Within ML-r2SCAN+rVV10, melt-quenched amorphous Se-Sb-Ga (47 at.% Sb and 3 at.% Ga, balance Se) (remark: a learned potential made the glass) is found to have a formation energy of -0.15 eV per atom.
melt-quenched amorphous Sb-As-S (25 at.% As and 14 at.% S, balance Sb) was studied in ML-r2SCAN+rVV10 (remark: a learned potential made the glass), where its formation energy equals 0.06 eV per atom.
melt-quenched amorphous Ge-Se-Te-Sb (30 at.% Se, 18 at.% Te and 12 at.% Sb, balance Ge) was studied in ML-r2SCAN+rVV10 (remark: a learned potential made the glass), where its formation energy equals -0.04 eV per atom.
Within ML-r2SCAN+rVV10, melt-quenched amorphous Ta-Mg-O (cation ratio Ta:Mg = 85:15) (remark: a learned potential made the glass) is found to have a formation energy of -3.04 eV per atom.
Within ML-r2SCAN+rVV10, melt-quenched amorphous silicon hafnium tungsten oxide (Si0.49Hf0.37W0.14O2.14) (remark: a learned potential made the glass) is found to have a formation energy of -3.05 eV per atom.
melt-quenched amorphous indium titanium tungsten tin oxide (In0.44Ti0.32W0.15Sn0.09O1.93) was studied in ML-r2SCAN+rVV10 (remark: a learned potential made the glass), where its formation energy equals -2.39 eV per atom.
melt-quenched amorphous Zr-La-O (cation ratio Zr:La = 94:6) was studied in ML-r2SCAN+rVV10 (remark: a learned potential made the glass), where its formation energy equals -3.68 eV per atom.
Within ML-r2SCAN+rVV10, melt-quenched amorphous S-W-As-Sb (26 at.% W, 19 at.% As and 4 at.% Sb, balance S) (remark: a learned potential made the glass) is found to have a formation energy of -0.39 eV per atom.
Within ML-r2SCAN+rVV10, melt-quenched amorphous Hf19.8Al19.8O42.2N18.1 (remark: a learned potential made the glass) is found to have a formation energy of -2.85 eV per atom.
melt-quenched amorphous N:H (17 at.% H, 2.259 g/cc) was studied in ML-r2SCAN+rVV10 (remark: a learned potential made the glass), where its formation energy equals 0.06 eV per atom.
Within ML-r2SCAN, amorphous Zr60P40 (remark: a learned potential made the glass) is found to have a formation energy of -1.05 eV per atom.
Within ML-r2SCAN+rVV10, amorphous Hf78Li22 oxide (remark: a learned potential made the glass) is found to have a formation energy of -3.56 eV per atom.
a-Fe-Co-B (32 at.% Co and 16 at.% B, balance Fe) was studied in ML-r2SCAN (remark: a learned potential made the glass), where its formation energy equals 0.03 eV per atom.
melt-quenched amorphous Ga-As (47 at.% As, balance Ga) was studied in ML-r2SCAN+rVV10 (remark: a learned potential made the glass), where its formation energy equals -0.18 eV per atom.
melt-quenched amorphous tellurium titanium lanthanum tantalum oxide (Te0.5Ti0.21La0.15Ta0.14O1.995) was studied in ML-r2SCAN+rVV10 (remark: a learned potential made the glass), where its formation energy equals -2.25 eV per atom.
Within ML-r2SCAN+rVV10, amorphous W44La30Si26 oxide (remark: a learned potential made the glass) is found to have a formation energy of -2.84 eV per atom.